# ML estimates for possibly hypothetical materials (not first-principles results)

According to ML-r²SCAN+rVV10, the cubic CoSi2(111)/cubic ScNiBi(110) interface (remark: this method failed a lab check) has a work of separation of 2.29 J/m².